Machine-learning estimates, not calculations

Li2S(110) on top of Ga2AsP(100) [zincblende (110)]; ML-predicted r²SCAN+rVV10; W_sep: 1.3 J/m^2
Zr5Si3(0001) on top of PrH2(111); ML-predicted r²SCAN+rVV10; W_sep: 2.01 J/m^2